Machine-learning estimates for materials that may not exist.

With ML-r2SCAN+rVV10, we obtain for fcc Ag(100) on a rhombohedral BiFeO3(11-20) substrate (remark: this method failed a lab check) a separation work of 1.06 J m-2. With ML-r2SCAN+rVV10, we obtain for rhombohedral Zr3O(10-11) on a tetragonal AgAlSe2(101) substrate (remark: this method failed a lab check) a separation work of 2.31 J m-2.